# Learned estimates of DFT results for real and hypothetical materials (not calculations)

## amorphous P73Cr27 oxide
ML-r2SCAN+rVV10 results
remark: a learned potential made the glass
material density: 3.18 g/cm³

## glassy Si-Na-Al-O (cation ratio Si:Na:Al = 59:24:17)
ML-r2SCAN+rVV10 results
remark: a learned potential made the glass
material density: 2.35 g/cm³

## glassy Ta-Si-Ga-O (cation ratio Ta:Si:Ga = 45:42:13)
ML-r2SCAN+rVV10 results
remark: a learned potential made the glass
material density: 4.95 g/cm³

## glassy Hf-Al-O (cation ratio Hf:Al = 74:26)
ML-r2SCAN+rVV10 results
remark: a learned potential made the glass
material density: 8.26 g/cm³

## glassy Sr-Al-W-O (cation ratio Sr:Al:W = 62:19:19)
ML-r2SCAN+rVV10 results
remark: a learned potential made the glass
material density: 4.86 g/cm³

## amorphous Zr57B43 oxynitride with 39% N
ML-r2SCAN+rVV10 results
remark: a learned potential made the glass
material density: 4.48 g/cm³

## glassy Si<sub>30.2</sub>Mg<sub>12.9</sub>O<sub>23.9</sub>N<sub>33</sub>
ML-r2SCAN+rVV10 results
remark: a learned potential made the glass
material density: 2.88 g/cm³

## glassy Si-B-Li-O (cation ratio Si:B:Li = 47:44:9)
ML-r2SCAN+rVV10 results
remark: a learned potential made the glass
material density: 2.09 g/cm³

## amorphous Hf89Al11 oxynitride with 33% N
ML-r2SCAN+rVV10 results
remark: a learned potential made the glass
material density: 9.42 g/cm³

## amorphous Ni87Li13 oxide
ML-r2SCAN+rVV10 results
remark: a learned potential made the glass
material density: 5.39 g/cm³

## glassy Si<sub>28</sub>Al<sub>8.4</sub>O<sub>54.1</sub>N<sub>9.6</sub>
ML-r2SCAN+rVV10 results
remark: a learned potential made the glass
material density: 2.50 g/cm³

## amorphous Hf42Al24Ti19Ba15 oxide
ML-r2SCAN+rVV10 results
remark: a learned potential made the glass
material density: 6.37 g/cm³

## amorphous Si56Mg44 oxynitride with 41% N
ML-r2SCAN+rVV10 results
remark: a learned potential made the glass
material density: 2.87 g/cm³

## amorphous B47Sn45Na8 oxide
ML-r2SCAN+rVV10 results
remark: a learned potential made the glass
material density: 4.49 g/cm³

## glassy Se-Ge-Ga (30 at.% Ge and 22 at.% Ga, balance Se)
ML-r2SCAN+rVV10 results
remark: a learned potential made the glass
material density: 4.87 g/cm³

## glassy Si<sub>25.4</sub>Mg<sub>14.9</sub>O<sub>47.8</sub>N<sub>11.9</sub>
ML-r2SCAN+rVV10 results
remark: a learned potential made the glass
material density: 2.76 g/cm³

## amorphous Fe45P39Mg16
ML-DFT (r2SCAN) results
remark: a learned potential made the glass
material density: 5.04 g/cm³

## glassy Zn-Sn-Ga-O (cation ratio Zn:Sn:Ga = 49:41:10)
ML-r2SCAN+rVV10 results
remark: a learned potential made the glass
material density: 6.12 g/cm³

## amorphous Te13Se87
ML-r2SCAN+rVV10 results
remark: a learned potential made the glass
material density: 4.45 g/cm³

## glassy Ti-Mg-Ge-O (cation ratio Ti:Mg:Ge = 69:28:3)
ML-r2SCAN+rVV10 results
remark: a learned potential made the glass
material density: 3.78 g/cm³

## glassy Zr-Hf-Al-O (cation ratio Zr:Hf:Al = 86:7:7)
ML-r2SCAN+rVV10 results
remark: a learned potential made the glass
material density: 5.69 g/cm³

## non-crystalline Fe-P-Co (28 at.% P and 25 at.% Co, balance Fe)
ML-DFT (r2SCAN) results
remark: a learned potential made the glass
material density: 7.21 g/cm³

## amorphous Sb51Ni49 oxide
ML-r2SCAN+rVV10 results
remark: a learned potential made the glass
material density: 5.92 g/cm³

## amorphous Cr76Si24 oxynitride with 17% N
ML-r2SCAN+rVV10 results
remark: a learned potential made the glass
material density: 3.87 g/cm³